Machine-learning estimates for real and hypothetical materials (not calculations)

Mg4Zn3HgS8 (space group Pmc21), Hg on Mg's site, in the growth that favours it most; ML-r2SCAN with HSE06 band edges (remark: further charges may be stable); formation energy with Fermi level in mid gap 0.05 eV